formula	space group	case	functional	remark	result
F$\bar{4}$3m TiCoSb(110)/Fd$\bar{3}$m Ge(110) heterostructure, fit 2	-	-	ML-r2SCAN+rVV10 with HSE06 band edges	-	band offset VBM(TiCoSb) − VBM(Ge) -0.67 eV
monoclinic BiSbAs$_{2}$Se$_{6}$	No. 11	interstitial F (F$_{\mathrm{i}}$), at the defect's most favorable μ limit	ML-r2SCAN+rVV10 with HSE06 band edges	further charges may be stable	formation energy for E$_{F}$ in the middle of the band gap 0.62 eV
ZnP2	P43212	Se on P's site	ML-DD-RSH-CAM	further charges may be stable	(0/1+) CTL above the VBM 1.70 eV
cubic La$_{2}$Rh$_{6}$B	No. 225	-	ML-r²SCAN	-	bulk modulus B$_{0}$ 168 GPa
GeS monolayer in contact with As(0001)	-	-	ML-r2SCAN+rVV10	-	unrelaxed W$_{sep}$ 0.32 J/m²
orthorhombic ScMoB$_{4}$	No. 55	neutral Mo vacancy defect (Vac$_{\mathrm{Mo}}$), at the Mo-rich extreme	ML-r²SCAN	-	defect formation energy 3.84 eV
monoclinic VGaGe	No. 11	-	ML-r²SCAN	-	formation energy from the elements -0.19 eV/atom
hexagonal VLaIr$_{6}$	No. 187	-	ML-r²SCAN	-	ħω_p 4.13 eV
hexagonal LaCu$_{2}$Ge	No. 194	(10$\bar{1}$3) facet	ML-r²SCAN	-	workfunction 3.37 eV
triclinic K$_{3}$Na$_{2}$AlGe$_{2}$S$_{8}$	No. 2	(001) facet	ML-r²SCAN	-	VBM depth below vacuum 5.31 eV
monoclinic Ba$_{3}$Ra$_{2}$SrNpSc$_{4}$O$_{15}$	No. 15	-	ML-r²SCAN	-	effective hole mass 14.4 m_0
HfRe3N4	Pm-3m	-	ML-r²SCAN	-	bulk modulus B$_{0}$ 337 GPa